Surrogate-model predictions

| Compound | Symmetry | System | Method | Remark | Result |
|---|---|---|---|---|---|
| rhombohedral perovskite LaAlO3 | - | pair made of Mg on the La site and Zn on the Al site (MgLa–ZnAl) | estimated hybrid DFT (HSE06) | shallow levels aren't counted | transition level above valence band (+2/+1) 0.18 eV |
| cassiterite (SnO2) | - | pair made of C on the Sn site and the H interstitial (C(Sn)–H(i)) | ML-hybrid DFT (HSE06) | shallow levels aren't counted | transition level above valence band (+2/+1) 0.05 eV |
| GaN | - | pair made of P on the Ga site and a Ga monovacancy (PGa–VGa) | ML-predicted hybrid DFT (HSE06) | shallow levels aren't counted | transition level above valence band (0/-1) 1.65 eV |
| tetragonal SrTiO3 | I4/mcm | Li on Ti's site next to Mg on Sr's site | ML-predicted hybrid DFT (HSE06) | shallow levels aren't counted | transition level above valence band (-1/-3) 1.12 eV |
| hexagonal La2O3 | P-3m1 | pair made of Ga on the La site and W on the La site (GaLa–WLa) | ML-estimated hybrid DFT (HSE06) | shallow levels aren't counted | transition level above valence band (-3/-4) 4.94 eV |
| CuAu-I ordered InGaAs2 | P-4m2 | pair made of P on the Ga site and the Ni interstitial (P(Ga)–Ni(i)), alloy with ordered site occupancy | ML-estimated hybrid DFT (HSE06) | shallow levels aren't counted | transition level above valence band (+2/+1) 0.34 eV |
| α-quartz GeO2 | - | pair made of Cd on the Ge site and the Be interstitial (Cd(Ge)–Be(i)) | ML-predicted hybrid DFT (HSE06) | shallow levels aren't counted | transition level above valence band (+1/0) 1.63 eV |
| β-Ga2O3 | C2/m | pair made of C on the O site and N on the O site (CO–NO) | surrogate hybrid DFT (HSE06) | shallow levels aren't counted | transition level above valence band (+3/+1) 2.63 eV |
| Ge | - | pair made of a native Ge interstitial and the Li interstitial (Ge(i)–Li(i)) | estimated hybrid DFT (HSE06) | shallow levels aren't counted | transition level above valence band (+1/-1) 0.71 eV |
| beta-Si3N4 | P63/m | pair made of Ge on the Si site and Li on the Si site (GeSi–LiSi) | ML-hybrid DFT (HSE06) | shallow levels aren't counted | transition level above valence band (0/-1) 0.89 eV |
| GaAs | - | pair made of S on the As site and the Li interstitial (S(As)–Li(i)) | ML-estimated hybrid DFT (HSE06) | shallow levels aren't counted | transition level above valence band (+2/0) 1.14 eV |
| Si2N2O | Cmc21 | pair made of an O antisite on the N site and S on the N site (ON–SN) | ML-hybrid DFT (HSE06) | shallow levels aren't counted | transition level above valence band (0/-2) 5.39 eV |